Neural-network predictions for possibly hypothetical materials (not calculations):

When In0.25Ga0.75As0.6875Sb0.3125/Al0.25Ga0.75As0.0625Sb0.9375 on InP(001) is calculated with ML-HSE06 + spin-orbit coupling (remark: this method failed a lab check), the hole barrier from the first layer into the second is -0.37 eV.
We ran ML-HSE06 + spin-orbit coupling on the junction between Ge0.34375Si0.65625 and Sn0.0625Si0.9375 on a (110) Ge substrate (remark: this method failed a lab check) and found that its hole barrier from the first layer into the second is 0.09 eV.